Machine-learning estimates, not calculations

formula; space group; system; theory; remark; result
zincblende zinc(II) selenide; -; Crᵢ migration, q=+2; surrogate HSE; -; migration barrier 0.69 eV
monoclinic ZrO2; P21/c; W on Zr's site next to Zn on Zr's site; ML-predicted HSE; -; Eb for neutral pair from neutral constituents (positive = bound) 5.21 eV
antiferrodistortive strontium titanium oxide; -; substitutional manganese on the titanium site neighboring substitutional barium on the strontium site; estimated HSE; -; Eb for Ba_Sr⁰ + Mn_Ti²⁺ → (Ba_Sr–Mn_Ti)²⁺ (positive = bound) -0.07 eV
polar orthorhombic hafnium dioxide; Pca2₁; nickel at an interstitial site neighboring sodium at an interstitial site; ML-predicted HSE; shallow levels aren't counted; (5+/4+) level relative to the valence band maximum 0.76 eV
elemental silicon-I; -; substitutional sulfur atom neighboring a substitutional cadmium atom; ML-predicted HSE; shallow levels aren't counted; (1+/0) level relative to the valence band maximum 0.18 eV
orthorhombic nickel monosilicide; -; diffusion of the Sc_Ni-V_Ni complex; estimated r²SCAN; -; migration barrier 2.44 eV
wurtzite GaN; P63mc; S on N's site next to interstitial Be; surrogate HSE; shallow levels aren't counted; (3+/1+) level's depth below the conduction band minimum 0.38 eV
θ-aluminium oxide; C2/m; substitutional chlorine on the oxygen site neighboring substitutional carbon on the aluminum site; ML-predicted HSE; -; Eb for C_Al¹⁻ + Cl_O¹⁺ → (C_Al–Cl_O)⁰ (positive = bound) 2.03 eV